Crystal & Functional & Remark & n-type SBH [eV] \\
\hline
Mo5Si3 on an In2AsP(001) substrate & ML-r²SCAN with HSE06 band edges & this method failed a lab check & 0.00 \\
NbSn2 on a ZnSe(001) substrate & ML-r²SCAN with HSE06 band edges & this method failed a lab check & 1.18 \\
Na on a 3C-SiC(100) substrate & ML-r²SCAN with HSE06 band edges & this method failed a lab check & 0.75 \\
ZrPt3 on a SiGe(110) substrate & ML-r²SCAN with HSE06 band edges & this method failed a lab check & 0.71 \\
TaNi2Ga on a SiGe(100) substrate & ML-r²SCAN with HSE06 band edges & this method failed a lab check & 0.63 \\
Hf3Ge2 on SiGe(001) & ML-r²SCAN with HSE06 band edges & this method failed a lab check & 0.53 \\
PdSb on GaN(0001) & ML-r²SCAN with HSE06 band edges & this method failed a lab check & 0.87 \\
Zr3Au on AlGaN2(10-10) & ML-r²SCAN with HSE06 band edges & this method failed a lab check & 1.55 \\
ScB12 on GaSb(110) & ML-r²SCAN with HSE06 band edges & this method failed a lab check & 0.24 \\
Sc3CoC4 on a diamond(111) substrate & ML-r²SCAN with HSE06 band edges & this method failed a lab check & 4.23 \\
Ni2In on an InAs(100) substrate & ML-r²SCAN with HSE06 band edges & this method failed a lab check & -0.37 \\
Pt3Te4 on AlAs(001) & ML-r²SCAN with HSE06 band edges & this method failed a lab check & 1.09 \\